Machine-learning estimates, not calculations

{"compound": "alpha-SnO", "space_group": "P4/nmm", "system": "Ga_Sn-Cu_i pair", "method": "ML-HSE06", "binding energy (positive if they attract) (between neutral defects) [eV]": 0.89}